# Neural-network predictions for real and hypothetical materials (not calculations)

compound & symmetry & case & theory & remark & result \\
\hline
trigonal BaGaSiH & P3m1 & - & ML-r²SCAN & - & electron band mass 0.3 m_0 \\
orthorhombic Zn$_{3}$Ge & Pmmn & Zn–Ge antisite pair, charge: 0 & ML-r²SCAN & - & formation energy of a close antisite pair 0.2 eV \\
cubic SrGa$_{3}$Sn$_{6}$Bi$_{5}$ & F$\bar{4}$3m & - & ML-r²SCAN+rVV10 & - & G-modulus 16 GPa \\
monoclinic FeNiAu$_{2}$ & C2/m & Ni vacancy diffusion, path: the easiest & ML-r²SCAN on a learned potential's paths & - & E$_{mig}$ 1.0 eV \\
monoclinic NiTiMoO$_{6}$ & P2$_{1}$/c & - & ML-HSE & - & predicted band gap E$_{g}$ 3.3 eV \\
AlAs$_{1-x}$Sb$_{x}$ (x = 0.375)/In$_{0.625}$Al$_{0.375}$As$_{0.3125}$P$_{0.6875}$ heterojunction, strained to GaAs (001) & - & - & ML-HSE06+SOC & this method failed a lab check & conduction band offset ΔE$_{c}$ (positive if lower in AlAs$_{0.625}$Sb$_{0.375}$) 0.1 eV \\
monoclinic B$_{3}$N$_{4}$ & P2$_{1}$/c & N vacancy diffusion, ion charge: -2, path: the easiest & ML-r²SCAN+rVV10 on a learned potential's paths & - & E$_{mig}$ 2.2 eV \\
Rh2Ge on AlN(0001) & - & - & ML-r²SCAN with HSE06 band edges & this method failed a lab check & Φ$_{Bn}$ 2.5 eV \\
V3Pt on 3C-SiC(110) & - & - & ML-r²SCAN with HSE06 band edges & this method failed a lab check & Φ$_{Bn}$ 0.4 eV \\
Fm-3m ErAs(100) on I41/a SrAu2O4(100) & - & - & ML-r²SCAN+rVV10 & this method failed a lab check & ideal work of separation 2.8 J m-2 \\
amorphous Sn46P33Y21 oxide & - & - & ML-r²SCAN+rVV10 & a learned potential made the glass & modulus of elasticity in tension 88 GPa \\
minyulite (KAl$_{2}$(PO$_{4}$)$_{2}$F·4H$_{2}$O) & - & - & ML-r²SCAN+rVV10 & - & formation energy per atom -2.1 eV per atom \\
trigonal SrMg$_{2}$P$_{2}$ & P$\bar{3}$m1 & (0001) surface plane & an ML model of the study of adsorption in HSE06+D4 (starting from r²SCAN's structures) & - & O* adsorption energy ΔE$_{ads}$ (hybrid DFT, HSE06+D4) 0.9 eV \\
tetragonal Sc$_{2}$TiAl$_{3}$Ge$_{15}$ & P$\bar{4}$ & - & ML-r²SCAN & - & formation energy per atom -0.1 eV per atom \\
tetragonal Zr$_{6}$Pd$_{2}$Hg & I4/mmm & - & ML-r²SCAN & - & compression modulus 121 GPa \\
25Al$_{2}$O$_{3}$·37.5SiO$_{2}$·13.9Sc$_{2}$O$_{3}$·23.6TiO$_{2}$ glass & - & - & ML-r²SCAN & a learned potential made the glass & energy of formation -3.2 eV per atom \\
RuAl(110) bonded to orthorhombic perovskite-type SrSnO$_{3}$(001) & - & - & ML-r²SCAN+rVV10 & this method failed a lab check & ideal work of separation 2.3 J m-2 \\
orthorhombic La$_{3}$BiO$_{4}$Br$_{4}$ & Pmm2 & (001) surface plane & ML-r²SCAN+rVV10 & - & surface energy 0.2 J m-2 \\
Er2ZnSn3 & Fmmm & neutral Er vacancy, Er-rich & ML-r²SCAN+rVV10 & - & ΔE$_{f}$ 2.2 eV \\
Zr$_{0.91}$Mg$_{0.06}$Y$_{0.03}$O$_{1.023}$N$_{0.601}$ glass & - & - & ML-r²SCAN+rVV10 & a learned potential made the glass & gravimetric density 5.5 g/cc \\
tetragonal CdSi$_{4}$As$_{4}$Te & I$\bar{4}$ & - & ML-r²SCAN & - & ε$_{∞}$ (r2SCAN) 12 \\
KNbO$_{3}$/PbSnO$_{3}$ heterojunction, strained to Sr$_{0.5}$Pb$_{0.5}$Hf$_{0.75}$Sn$_{0.25}$O$_{3}$ (001) & - & - & an ML model of a dielectric-dependent hybrid+SOC & this method failed a lab check & conduction band offset ΔE$_{c}$ (positive if lower in KNbO$_{3}$) 0.5 eV \\
La2PtMg3 & Cm & - & ML-r²SCAN & - & compression modulus 47 GPa \\
1L-MoSi$_{2}$N$_{4}$/IrO$_{2}$(110) interface & - & - & ML-r²SCAN+rVV10 with HSE06 band edges & this method failed a lab check & Φ$_{Bn}$ 1.6 eV \\
monoclinic Zn$_{2}$InF$_{8}$ & P2$_{1}$/m & - & ML-r²SCAN+rVV10 & - & predicted band gap E$_{g}$ 0.0 eV \\
bilayer CoS2 & - & - & ML-r²SCAN+rVV10 & this method failed a lab check & W$_{sep}$ 0.71 J m-2 \\
Sr5Zn2Si & I4/mcm & - & ML-r²SCAN & - & predicted band gap E$_{g}$ 0.0 eV \\
MoS2(0001) (P63/mmc) grown on Cu2ZnGeS4(110) (I-42m) & - & - & ML-r²SCAN+rVV10 & this method failed a lab check & ideal work of separation 0.3 J m-2 \\
CaSn$_{3}$/SiGe(110) stack & - & - & ML-r²SCAN with HSE06 band edges & this method failed a lab check & Φ$_{Bn}$ 0.8 eV \\
orthorhombic CuAlPt$_{7}$ & Imma & - & ML-r²SCAN & - & predicted band gap E$_{g}$ 0.0 eV \\
cubic In$_{8}$WO$_{8}$ & Fm$\bar{3}$m & - & ML-r²SCAN & - & plasma frequency 1.5 eV \\
monoclinic HfSeS & C2/m & (101) surface plane & ML-r²SCAN+rVV10 & - & ionization potential 6.1 eV \\